Estimates, from a fitted model

For each compound: ML-estimated bandgap [electron volts]; ML-estimated mean atomic volume [Å³]
AlAs0.94Sb0.06, 2.0 23.1
RbPb2I5 (No. 140), 2.5 40.4
LaTe0.5Se0.5Br, 2.3 31.6
C0.9B0.1, 3.7 6.60
As2NaNb, 0.8 22.5
Rb2MgGe3Se8, 2.1 29.5
K2.4Rb0.6SmSb2S8, 2.1 28.9
CsHf1.44W0.56O6, 3.6 15.60
La0.37Ba0.63TiO3, 3.3 12.84
Mo0.83Ti0.17S2, 1.2 17.67
Ga0.4Al1.6O3 (C2/m), 6.8 9.51
TaCu3Se3.8Te0.2, 2.3 22.5
ZrK4Se4, 2.8 34.4
Ca2FeBrO3, 2.2 15.35
CsGd9Cd4Se18, 2.0 28.7
Zr0.02Ge0.98Se, 1.1 23.1
In4GeSe7 (Pc), 1.8 27.6
Rb0.25Na0.75HF2, 10.1 12.66
Mg0.99Rh0.01SiAs2, 1.9 23.1
TiKS2, 1.1 20.9
LuBi(FeO3)2, 1.8 11.83
NaGaHg2S4, 2.3 24.0
NiMoO3, 1.4 10.19
Be2GeSe4, 2.1 20.6